{"compound": "a-Si0.7Nb0.3O1.84N0.2 gate dielectric on gallium nitride", "method": "ML-r2SCAN with hybrid band edges", "remark": "a learned potential made the glass; this method failed a lab check", "conduction band offset (CBO, Si0.7Nb0.3O1.84N0.2 minus GaN) [eV]": 1.76}
{"compound": "a-B0.8Hf0.2O1.37N0.15 gate dielectric on gallium nitride", "method": "ML-r2SCAN with hybrid band edges", "remark": "a learned potential made the glass; this method failed a lab check", "conduction band offset (CBO, B0.8Hf0.2O1.37N0.15 minus GaN) [eV]": 3.62}
{"compound": "a-AlPO4 gate dielectric on gallium nitride", "method": "ML-r2SCAN with hybrid band edges", "remark": "a learned potential made the glass; this method failed a lab check", "conduction band offset (CBO, AlPO4 minus GaN) [eV]": 4.22}
{"compound": "a-Pr0.6Si0.4O1.46N0.16 gate dielectric on gallium nitride", "method": "ML-r2SCAN with hybrid band edges", "remark": "a learned potential made the glass; this method failed a lab check; 4f levels left out", "conduction band offset (CBO, Pr0.6Si0.4O1.46N0.16 minus GaN) [eV]": 2.22}